Q: What does ML-HSE give for Y2Ga2Ge2C in Cm?
A: The estimated bandgap energy is 0.00 eV.

Q: What does ML-HSE give for tetragonal InMg2LiTe4 in #82?
A: The estimated bandgap energy is 2.58 eV.